Estimates for ideal, clean interfaces

[ML-r2SCAN+rVV10] P-3m1 TiTe2(0001) on I4/mcm CuAl2(211): interfacial work of separation = 0.8 J/m^2
[ML-r2SCAN+rVV10] MoB2 (10-14)/TiSi2 (001) [Cmcm] interface: interfacial work of separation = 2.85 J/m^2
[ML-r2SCAN+rVV10] BaPd (010)/LaRu2 (110) interface: interfacial work of separation = 1.72 J/m^2
[ML-r2SCAN+rVV10] SrAu2O4 (110)/tetragonal GeO2 (101) interface: interfacial work of separation = 1.95 J/m^2
[ML-r2SCAN+rVV10] GaSb (110)/CaF2 (110) interface: interfacial work of separation = 0.26 J/m^2
[ML-r2SCAN+rVV10] Cu (100)/NiF2 (100) interface (remark: this method failed a lab check: work of separation): interfacial work of separation = 0.75 J/m^2
[ML-r2SCAN+rVV10] TiB2 (10-11)/Fe (111) interface: interfacial work of separation = 3.79 J/m^2
[ML-r2SCAN+rVV10] ZrTe3 (001)/NbIr (100) interface: interfacial work of separation = 2.21 J/m^2
[ML-r2SCAN+rVV10] BiOBr (001)/SrHCl (001) interface: interfacial work of separation = 0.49 J/m^2
[ML-r2SCAN+rVV10] Pt (110)/Cu2ZnSnSe4 (100) interface (remark: this method failed a lab check: work of separation): interfacial work of separation = 2.46 J/m^2
[ML-r2SCAN+rVV10] P63/mmc Ru(0001) on Fm-3m La(100): interfacial work of separation = 3.62 J/m^2
[ML-r2SCAN+rVV10] CoGa (110)/MnPd (001) interface: interfacial work of separation = 3.63 J/m^2